Machine-learning estimates, not calculations

According to surrogate r²SCAN+rVV10, the Ir(111)/BaZnOS(010) interface (remark: this method failed a lab check: work of separation) has an interfacial work of separation of 1.42 J m⁻².